Estimates from a network trained on simulations for possibly hypothetical materials (not simulated directly).

When La2TcPdCu in P4/nmm is calculated with ML-DFT-r2SCAN, the interband contribution to ε_2 at 1.25 eV is 30.1.